{"compound": "Ta on a β-Ga₂O₃(2̄01) substrate", "method": "ML-r2SCAN with HSE06 band edges", "remark": "this method failed a lab check", "n-type barrier height [eV]": -0.2}
{"compound": "Ti₂Cu₃ on a Ge(001) substrate", "method": "ML-r2SCAN with HSE06 band edges", "remark": "this method failed a lab check", "n-type barrier height [eV]": 0.5}
{"compound": "YZn₁₂ on a Si(001) substrate, with Sb segregation", "method": "ML-r2SCAN with HSE06 band edges", "remark": "this method failed a lab check", "n-type barrier height [eV]": 0.3}
{"compound": "Ta₂Si on an AlGaN₂(0001̄) substrate", "method": "ML-r2SCAN with HSE06 band edges", "remark": "this method failed a lab check", "n-type barrier height [eV]": 1.4}
{"compound": "NbIr₃ on an O-terminated diamond(110) substrate", "method": "ML-r2SCAN with HSE06 band edges", "remark": "this method failed a lab check", "n-type barrier height [eV]": 3.6}
{"compound": "V₂C on an InAlAs₂(001) substrate", "method": "ML-r2SCAN with HSE06 band edges", "remark": "this method failed a lab check", "n-type barrier height [eV]": 0.5}
{"compound": "NbNi3 on SiGe(001)", "method": "ML-r2SCAN with HSE06 band edges", "remark": "this method failed a lab check", "n-type barrier height [eV]": 0.6}
{"compound": "IrSn₂ on a 3C-SiC(001) substrate", "method": "ML-r2SCAN with HSE06 band edges", "remark": "this method failed a lab check", "n-type barrier height [eV]": 0.7}